Learned estimates of DFT results for known or invented materials (not calculations).

1. zirconia (210) (polar orthorhombic hafnia structure)–molybdenum (110) interface: ML-r2SCAN+rVV10 (remark: this method failed a lab check) work of separation 1.69 J/m²
2. Ru$_2$CuZr$_2$ in Cmce: ML-r2SCAN bulk modulus 176 GPa
3. germanium(IV) sulfide (GeS$_2$) in I-42d, (101)-oriented surface, from the bulk band edges: ML-HSE06 ionization energy 7.08 eV
4. CrSbAs$_2$O$_8$ in P4$_3$22, (001)-oriented surface, from the bulk band edges: ML-r2SCAN+U ionization energy 6.82 eV
5. Ag$_4$TeSe$_5$ in P1: ML-r2SCAN+rVV10 formation energy -0.03 eV/atom
6. Cu$_2$Pt$_3$Mg in Cmmm, (112)-oriented surface: ML-r2SCAN adsorption energy of H by r2SCAN -0.73 eV
7. Lu$_{15}$BO$_{24}$ in C2: ML-r2SCAN hole mass 7.0 m_e
8. hafnium oxide with a largely disordered Pt$_3$Y metal gate, with 2 O/nm² at the interface: ML-r2SCAN (remark: a learned potential made the glass; this method failed a lab check) effective work function 4.71 eV
9. TiHfSi$_4$ in Amm2: ML-r2SCAN estimated band gap 0.00 eV
10. cubic lanthanum aluminate (110)/orthorhombic Pd$_3$B (001) junction: ML-r2SCAN+rVV10 (remark: this method failed a lab check) work of separation 1.63 J/m²
11. hafnium oxide with a Hf$_3$Ca metal gate, with 2 O/nm² at the interface: ML-r2SCAN (remark: a learned potential made the glass) unrelaxed work of separation 3.43 J/m²
12. Sb2OS2 in P-1, Sn on Sb's site: ML-r2SCAN+rVV10 with HSE06 band edges (remark: further charges may be stable) transition level above valence band (0/-1) 0.57 eV
13. AuPdSb in C2/m: ML-r2SCAN estimated band gap 0.00 eV
14. SnRhY in Pnma, (210)-oriented surface: ML-r2SCAN adsorption energy of H by r2SCAN -0.68 eV
15. La$_4$SbAsS$_2$ in P2/m: ML-r2SCAN+rVV10 formation energy -2.05 eV/atom
16. TaBiTe$_2$ in P1, (111)-oriented surface: ML-r2SCAN adsorption energy of O by r2SCAN -0.76 eV